Machine-learning estimates, not calculations

With ML-estimated r2SCAN+rVV10, we obtain for Sc(0001) on MgWO4(010) (wolframite structure) (remark: this method failed a lab check: a work of adhesion's change between two substrates) a W_sep of 2.8 J/m2. With ML-estimated r2SCAN+rVV10, we obtain for YSb(100) on a MgGeAs2(001) substrate (remark: this method failed a lab check: work of separation) a W_sep of 1 J/m2. With ML-estimated r2SCAN+rVV10, we obtain for ScB2(10-11) on a KZnF3(110) substrate (remark: this method failed a lab check: work of separation) a W_sep of 1.6 J/m2. With ML-estimated r2SCAN+rVV10, we obtain for Bi(01-12) on a Ti3AlC(100) substrate a W_sep of 1.8 J/m2. Calculations on Gd2BiO2(001) on a GeSe(100) substrate with ML-estimated r2SCAN+rVV10 (remark: this method failed a lab check: work of separation) yield a W_sep of 1.8 J/m2. Calculations on YGe3(021) on a Zr5Te4(110) substrate with ML-estimated r2SCAN+rVV10 yield a W_sep of 1.1 J/m2. With ML-estimated r2SCAN+rVV10, we obtain for Fe3Si(111) on a Cs2Se3(110) substrate (remark: this method failed a lab check: work of separation) a W_sep of 0.9 J/m2. With ML-estimated r2SCAN+rVV10, we obtain for Cs2S3(010) on a Si(100) substrate a W_sep of 0.9 J/m2. Calculations on CoAl(100) on a ScSb(100) substrate with ML-estimated r2SCAN+rVV10 yield a W_sep of 3.3 J/m2. Calculations on Nb6C5(11-1) on a WB(001) substrate with ML-estimated r2SCAN+rVV10 yield a W_sep of 3.6 J/m2. Calculations on CoGe2(201) on an AlInN2(100) [wurtzite (11-20)] substrate with ML-estimated r2SCAN+rVV10 (remark: this method failed a lab check: work of separation) yield a W_sep of 1.8 J/m2. Calculations on Ni(111) on a SrF2(111) substrate with ML-estimated r2SCAN+rVV10 (remark: this method failed a lab check: work of separation) yield a W_sep of 0.6 J/m2.